{"formula": "TiNaK2Br6", "sg": "Fm-3m", "case": "at 300 K", "xc": "ML-r²SCAN+U+rVV10", "frequency below which heat is carried (90%) [cm-1]": 157}
{"formula": "SrBa2SeO6", "sg": "Fm-3m", "case": "at 300 K", "xc": "ML-r2SCAN meta-GGA", "frequency below which heat is carried (90%) [cm-1]": 213}
{"formula": "MgMnIn4S8", "sg": "R3m", "case": "at 300 K", "xc": "ML-r2SCAN meta-GGA", "frequency below which heat is carried (90%) [cm-1]": 83}
{"formula": "Rh2ZrNa2O6", "sg": "P21", "case": "at 300 K", "xc": "ML-r2SCAN meta-GGA", "frequency below which heat is carried (90%) [cm-1]": 208}
{"formula": "Ba6ScInSe8F2", "sg": "P-1", "case": "at 300 K", "xc": "ML-r²SCAN+rVV10", "frequency below which heat is carried (90%) [cm-1]": 99}
{"formula": "K14Mg7Ge14PbO44", "sg": "P1", "case": "at 300 K", "xc": "ML-r2SCAN meta-GGA", "frequency below which heat is carried (90%) [cm-1]": 203}
{"formula": "V2Ba2O7", "sg": "C2/m", "case": "at 300 K", "xc": "ML-r2SCAN meta-GGA", "frequency below which heat is carried (90%) [cm-1]": 221}
{"formula": "La2NdCuAl2O9", "sg": "C2/c", "case": "at 300 K", "xc": "ML-r2SCAN meta-GGA", "frequency below which heat is carried (90%) [cm-1]": 433}
{"formula": "ScMnY3S7", "sg": "P63", "case": "at 300 K", "xc": "ML-r2SCAN meta-GGA", "frequency below which heat is carried (90%) [cm-1]": 132}
{"formula": "CeBa10Br6N6", "sg": "P-1", "case": "at 300 K", "xc": "ML-r2SCAN meta-GGA", "frequency below which heat is carried (90%) [cm-1]": 170}
{"formula": "K4PdP2O8", "sg": "C2/m", "case": "at 300 K", "xc": "ML-r2SCAN meta-GGA", "frequency below which heat is carried (90%) [cm-1]": 217}
{"formula": "TaCuLiO4", "sg": "Imma", "case": "at 300 K", "xc": "ML-r2SCAN meta-GGA", "frequency below which heat is carried (90%) [cm-1]": 192}
{"formula": "NbSeO5", "sg": "Imm2", "case": "at 300 K", "xc": "ML-r²SCAN+rVV10", "frequency below which heat is carried (90%) [cm-1]": 270}
{"formula": "Ru2Mo6Fe2Ba17O34", "sg": "P-3m1", "case": "at 300 K", "xc": "ML-r²SCAN+U", "frequency below which heat is carried (90%) [cm-1]": 180}
{"formula": "Mg2Sn2As3P", "sg": "C2/m", "case": "at 300 K", "xc": "ML-r2SCAN meta-GGA", "frequency below which heat is carried (90%) [cm-1]": 86}
{"formula": "Co4H9F3", "sg": "Im-3", "case": "at 300 K", "xc": "ML-r2SCAN meta-GGA", "frequency below which heat is carried (90%) [cm-1]": 149}
{"formula": "ordered Zn0.2Mg0.8O", "sg": "Immm", "case": "at 300 K", "xc": "ML-r²SCAN+U", "frequency below which heat is carried (90%) [cm-1]": 363}
{"formula": "Zr3GeO8", "sg": "P-43m", "case": "at 300 K", "xc": "ML-r2SCAN meta-GGA", "frequency below which heat is carried (90%) [cm-1]": 267}
{"formula": "CoRa2SbO6", "sg": "I4/mmm", "case": "at 300 K", "xc": "ML-r²SCAN+U", "frequency below which heat is carried (90%) [cm-1]": 234}
{"formula": "Co2AuF6", "sg": "P-1", "case": "at 300 K", "xc": "ML-r²SCAN+U", "frequency below which heat is carried (90%) [cm-1]": 162}
{"formula": "MnCaSiO4", "sg": "C2/m", "case": "at 300 K", "xc": "ML-r²SCAN+U", "frequency below which heat is carried (90%) [cm-1]": 214}
{"formula": "ScCuS2", "sg": "P63mc", "case": "at 300 K", "xc": "ML-r2SCAN meta-GGA", "frequency below which heat is carried (90%) [cm-1]": 121}
{"formula": "W2ZnCuO8", "sg": "P-1", "case": "at 300 K", "xc": "ML-r²SCAN+U", "frequency below which heat is carried (90%) [cm-1]": 247}
{"formula": "Ag6Ga10Li4Te15Se5", "sg": "I-4", "case": "at 300 K", "xc": "ML-r²SCAN+rVV10", "frequency below which heat is carried (90%) [cm-1]": 59}
{"formula": "BaVFeO6", "sg": "P-31c", "case": "at 300 K", "xc": "ML-r2SCAN meta-GGA", "frequency below which heat is carried (90%) [cm-1]": 229}
{"formula": "SnRa2S3F2", "sg": "Pna21", "case": "at 300 K", "xc": "ML-r²SCAN+rVV10", "frequency below which heat is carried (90%) [cm-1]": 70}
{"formula": "Ge(SeO3)2", "sg": "P21/c", "case": "at 300 K", "xc": "ML-r2SCAN meta-GGA", "frequency below which heat is carried (90%) [cm-1]": 147}
{"formula": "LiAsSeO6", "sg": "P-31c", "case": "at 300 K", "xc": "ML-r2SCAN meta-GGA", "frequency below which heat is carried (90%) [cm-1]": 269}
{"formula": "SnCoLi2S4", "sg": "I-42m", "case": "at 300 K", "xc": "ML-r2SCAN meta-GGA", "frequency below which heat is carried (90%) [cm-1]": 109}
{"formula": "V2BeO6", "sg": "C2/m", "case": "at 300 K", "xc": "ML-r2SCAN meta-GGA", "frequency below which heat is carried (90%) [cm-1]": 575}
{"formula": "ZnCuYP2", "sg": "P3m1", "case": "at 300 K", "xc": "ML-r²SCAN+rVV10", "frequency below which heat is carried (90%) [cm-1]": 125}
{"formula": "SrAuTeO6", "sg": "C2", "case": "at 300 K", "xc": "ML-r2SCAN meta-GGA", "frequency below which heat is carried (90%) [cm-1]": 136}